Within an ML model of the study of adsorption in HSE06+D4 (starting from r2SCAN's structures), a (103)-oriented LiCa$_{2}$IrO$_{6}$ surface (P2$_{1}$/c, no. 14) is found to have an E$_{ads}$ of CO (HSE06+D4) of -1.2 eV.
amorphous SiO$_{2}$/HfO$_{2}$ with a mixed-oxide dipole layer (50% Mo, 50% P) was studied in ML-r²SCAN (remark: a learned potential made the glass; this method failed a lab check; the HfO2 is largely crystalline), where its ΔV$_{th}$ equals -0.36 V.
CaIr$_{2}$In$_{9}$ (I4$_{1}$/amd, no. 141) was studied in ML-r²SCAN, where its bulk modulus B$_{0}$ equals 76 GPa.
Within ML-r²SCAN, a (100)-oriented TiGa$_{3}$Si$_{2}$ surface (Pmm2, no. 25) is found to have a γ$_{surf}$ of 1.0 J/m2.